Surrogate-model predictions

ML-estimated HSE06 predicts that the yttrium-aluminum pair (Y<sub>Si</sub>–Al<sub>Si</sub>) in tetragonal ZrSiO<sub>4</sub> in No. 141 (remark: shallow levels aren't counted) has a (−1/−2) CTL above the VBM of 1.47 eV. estimated HSE06 gives the molybdenum-lanthanum pair (Mo<sub>Ga</sub>–La<sub>Ga</sub>) in beta-Ga<sub>2</sub>O<sub>3</sub> in No. 12 (remark: shallow levels aren't counted) a (+3/+2) CTL above the VBM of 1.38 eV. ML-HSE06 gives the zinc-sulfur pair (Zn<sub>In</sub>–S<sub>O</sub>) in c-In<sub>2</sub>O<sub>3</sub> (remark: shallow levels aren't counted) a (+3/+1) CTL above the VBM of 1.42 eV. ML-HSE06 gives B on Si's site next to interstitial Co in Si2N2O in Cmc21 (remark: shallow levels aren't counted) a (−1/−2) CTL above the VBM of 5.87 eV. surrogate HSE06 predicts that the cobalt-cadmium pair (Co<sub>i</sub>–Cd<sub>Ce</sub>) in cubic CeO<sub>2</sub> (remark: shallow levels aren't counted) has a (+2/+1) CTL above the VBM of 0.93 eV. surrogate HSE06 predicts that the antimony-arsenic pair (Sb<sub>Al</sub>–As<sub>N</sub>) in 2H-AlN (remark: shallow levels aren't counted) has a (0/−1) CTL above the VBM of 5.24 eV. ML-estimated HSE06 gives the vacancy-barium pair (V<sub>O</sub>–Ba<sub>Hf</sub>) in monoclinic HfZrO<sub>4</sub> in No. 7 (ordered mixed crystal) (remark: shallow levels aren't counted) a (−1/−2) CTL above the VBM of 4.84 eV. ML-estimated HSE06 gives the zinc-rhenium pair (Zn<sub>Ga</sub>–Re<sub>Ga</sub>) in cubic GaAs (remark: shallow levels aren't counted) a (+1/0) CTL above the VBM of 0.49 eV. ML-estimated HSE06 gives the nitrogen-carbon pair (N<sub>O</sub>–C<sub>O</sub>) in hexagonal La<sub>2</sub>O<sub>3</sub> in No. 164 (remark: shallow levels aren't counted) a (+5/+3) CTL above the VBM of 2.54 eV. surrogate HSE06 gives C on O's site next to Li on Sn's site in rutile SnO2 in P42/mnm (remark: shallow levels aren't counted) a (+3/+2) CTL above the VBM of 1.91 eV. ML-HSE06 predicts that Na on Mo's site next to interstitial Li in 2H-MoS2 in P63/mmc (remark: shallow levels aren't counted) has a (−1/−2) CTL above the VBM of 0.54 eV. surrogate HSE06 gives the fluorine-strontium pair (F<sub>i</sub>–Sr<sub>Hf</sub>) in ferroelectric orthorhombic HfO<sub>2</sub> (remark: shallow levels aren't counted) a (0/−1) CTL above the VBM of 0.93 eV. ML-predicted HSE06 gives Mg on Be's site next to interstitial Fe in wurtzite BeO in P63mc (remark: shallow levels aren't counted) a (0/−2) CTL above the VBM of 8.3 eV. estimated HSE06 gives H on C's site next to P on C's site in C in Fd-3m (remark: shallow levels aren't counted) a (0/−2) CTL above the VBM of 3.07 eV. ML-predicted HSE06 gives Al on Zn's site next to interstitial N in wurtzite ZnO in P63mc (remark: shallow levels aren't counted) a (+1/0) CTL above the VBM of 0.99 eV. ML-estimated HSE06 predicts that Ga on Si's site next to a vacancy of Si in β-Si3N4 in P63/m (remark: shallow levels aren't counted) has a (0/−1) CTL above the VBM of 1.14 eV.